The numbers that follow are not calculations or measurements: all are machine-learned estimates of what the specified method would give. Some random noise has been added.

For the Ru(0001)/rhombohedral perovskite-structured LaAlO3(10-10) stack with an amount of nitrogen equivalent to 0.17 ML between the layers (remark: not checked against measurements), the relaxed interfacial work of separation at the ML-DFT (r2SCAN) level of theory is 1.0 J/m^2.
The ML-DFT (r2SCAN) value of the relaxed adhesion energy (work per area to split the interface, minimized over which surface keeps the impurity) for an overlayer of In(101) on Al-terminated aluminium diboride-structured AlB2(0001) with 8.6e14 sulfur atoms per square centimetre at the buried interface (remark: not checked against measurements) is 0.13 J/m^2.
For Co(0001) on rhombohedral oxyfluoride-structured YOF(0001) with nitrogen at an areal density of 8.1 nm^-2 between them (remark: this method failed a lab check: a work of adhesion's change between two substrates), the interfacial work of separation (both surfaces relaxed, impurity retained by the one that binds it more strongly) expected from ML-r²SCAN+rVV10 is 0.4 J/m^2.
Using ML-r²SCAN+rVV10, we find that the interfacial work of separation (both surfaces relaxed, impurity retained by the one that binds it more strongly) for the Tl(0001)/FeSi-structured CoSi(001) boundary decorated with 11.5 atoms of oxygen per square nanometre (remark: this method has passed no lab check, and failed one on pairs that react) is about 1.2 J/m^2.
If ML-r²SCAN+rVV10 is used for the Ru(0001)/γ-LiAlO2-structured LiAlO2(100) stack with 5.2 chlorine atoms per square nanometre between the layers (remark: this method failed a lab check: a work of adhesion's change between two substrates), the resulting relaxed work of separation is about 0.5 J/m^2.
In this work, the relaxed separation work (lower of the values for leaving the impurity on the film or on the substrate) for W(110)/B-terminated CuAl2-structured W2B(001) with an amount of sulfur equivalent to 0.33 ML between film and substrate (remark: not checked against measurements) at the ML-DFT (r2SCAN) level is 0.8 J/m^2.
At the ML-r²SCAN+rVV10 level, the work of separation (relaxed separated slabs minus the joined interface, per unit area, with the impurity on its preferred side) for the Nb(110)/B-type pentoxide-structured Nb2O5(111) interface with 0.62 ML of carbon (remark: this method failed a lab check: a work of adhesion's change between two substrates) is 2.1 J/m^2.
